Estimates, from a fitted model

For ordered Zn₀.₅Hg₀.₅S₂Zr₂P₂, the room-temperature ML-estimated work function is 4.19 eV.